Output of a DFT surrogate for possibly hypothetical materials (not calculations).

ML-HSE06 with spin-orbit coupling where it matters, averaged at 300 K, over all directions predicts that Mg2MnCo4Ag4Ge2S15 (Cc) has a mean hole mass in HSE06 of 3.4 mₑ.